To the reader: each result here is what a machine-learned model estimates the named functional would give, not a calculation or measurement. Some random noise has been added.

The predicted neutral-pair binding energy for the Na_i defect with an extra Nb atom between lattice sites as its nearest neighbour in La2O3, using ML-HSE06, is 0.94 eV.
The ML-HSE06 result for the binding energy (drop in energy from two distant neutral defects to one neutral pair) of a single Re atom replacing Ga immediately neighbouring Sb on the N sublattice in wurtzite GaN is about 2.19 eV.
The ML-HSE06 prediction for the pair binding strength (energy by which the neutral pair lies below its separate neutral constituents) of Si2N2O (Cmc21) with interstitial Ni sitting right next to the W_Si substitutional defect is 5.18 eV.
Result for one Ta atom in an interstitial position as a nearest neighbour of a single Bi atom replacing Ga in GaN, ML-HSE06 level, neutral-pair binding energy (positive when the pair is more stable than its separate neutral parts): about 1.03 eV.
Result for the nearest-neighbour pair of interstitial C and interstitial Co in zinc-blende BAs, ML-HSE06 level, binding energy (energy released when two neutral defects form a neutral pair): 1.6 eV.
Next is the nearest-neighbour pair of Ba at a site normally held by B and a single Ge atom replacing B in BN (P63/mmc), where ML-HSE06 puts the neutral binding energy (referenced to the two isolated neutral defects, positive if pairing is favoured) at 4.5 eV.
In ML-HSE06, the neutral-pair binding energy associated with interstitial Zr and a single O atom replacing As on neighbouring sites in InGaAs2 is about 1.07 eV.
Method: ML-HSE06; property: pair stabilization energy (energy saved by combining two neutral defects into a neutral complex); structure: a pair of adjacent defects in zinc-blende ZnS comprising a single S interstitial and a single N interstitial; value: about 1.80 eV.
Density functional theory with ML-HSE06 puts the neutral-pair binding energy for Ga substituting for Zn in the first coordination shell of Ti occupying one Zn site in zinc-blende ZnTe at 0.98 eV.
